ML estimates for possibly hypothetical materials (not calculations)

amorphous SiO2–HfO2 dielectric stack incorporating a layer of C–Yb–O with cation fractions of 50% C and 50% Yb by ML-r2SCAN meta-GGA (remark: a learned potential made the glass; this method failed a lab check; the HfO2 is largely crystalline) => ΔVt -0.293 V
amorphous Sb65Ti18Ta17 oxide by an ML model of a learned potential => ρ 4.84 g cm⁻³